Properties predicted by machine learning (not first-principles results):

BaGaH5 (Pmn21) by ML-r²SCAN -> enthalpy of formation -0.34 eV/atom